According to ML-r²SCAN with HSE06 band edges, a film of Ti₃Ga on Si(001) (remark: this method failed a lab check) has a Schottky barrier to the conduction band of 0.30 eV.
According to an ML model of a dielectric-dependent hybrid + SOC, the PbHf₀.₂₅Ge₀.₇₅O₃/Ba₀.₅Ca₀.₅Zr₀.₂₅Hf₀.₇₅O₃ heterojunction (substrate: KNbO₃(001)) (remark: this method failed a lab check) has a valence band offset ΔEv (positive if lower in Ba₀.₅Ca₀.₅Zr₀.₂₅Hf₀.₇₅O₃) of 1.15 eV.